Values estimated by a neural network for materials that may not exist (not simulated directly)

Within ML-r²SCAN+rVV10 with HSE06 band edges, Pnma Ni2Si(100) on P2/c MgWO4(010) (remark: this method failed a lab check) is found to have a Schottky barrier Φ<sub>n</sub> of 0.54 eV.
Within ML-r²SCAN+rVV10 with HSE06 band edges, a film of V<sub>3</sub>Sb(110) on Ga<sub>2</sub>AsP(100) [zincblende (110)] (remark: this method failed a lab check) is found to have a Schottky barrier Φ<sub>n</sub> of 1.09 eV.
P63/mmc Co(0001) on P63mc InN(10-10) was studied in ML-r²SCAN+rVV10 with HSE06 band edges (remark: this method failed a lab check), where its Schottky barrier Φ<sub>n</sub> equals -0.63 eV.
a film of Ni<sub>3</sub>Si(110) on Sb<sub>2</sub>TeSe<sub>2</sub>(0001) was studied in ML-r²SCAN+rVV10 with HSE06 band edges (remark: this method failed a lab check), where its Schottky barrier Φ<sub>n</sub> equals -0.04 eV.